Estimated by a model fitted to DFT

crystal, method, remark, work of separation W_sep [J m-2]
Pm-3m RuAl(110) on P-3m1 Sc2C(0001), ML-predicted r2SCAN+rVV10, -, 3.8
Pa-3 MgTe2(100) on Fm-3m Cs2PtCl6(100), ML-predicted r2SCAN+rVV10, -, 0.2
KMgF₃(110) with a ZnCN₂(110) overlayer, ML-predicted r2SCAN+rVV10, -, 0.6
CaF₂(110) with a Cu₂HgGeS₄(001) overlayer, ML-predicted r2SCAN+rVV10, -, 0.4
Cmcm BaPd(010) on Pm-3m LuPd(110), ML-predicted r2SCAN+rVV10, -, 1.5
P4/mmm MnGa(001) on I-43m Ca4Al6O13(100), ML-predicted r2SCAN+rVV10, this method failed a lab check: work of separation, 1.2
F-43m InAs(100) on Fm-3m NaCl(100), ML-predicted r2SCAN+rVV10, -, 0.2
Sb(0001) with a NiGe(001) overlayer, ML-predicted r2SCAN+rVV10, -, 0.9
MgPdF₆(011̄2) with a Nb₂B₃(010) overlayer, ML-predicted r2SCAN+rVV10, this method failed a lab check: work of separation, 5.3
Nb(110) on a monoclinic tungsten trioxide-type WO₃(010) substrate, ML-predicted r2SCAN+rVV10, this method failed a lab check: a work of adhesion's change between two substrates, 2.6
Fm-3m VH2(110) on Pnma Sr3GeO(100), ML-predicted r2SCAN+rVV10, this method failed a lab check: work of separation, 1.2
Rh(111) on a VSi-terminated A15-type V₃Si(001) substrate, ML-predicted r2SCAN+rVV10, "this method has passed no lab check, and failed one on pairs that react", 5.8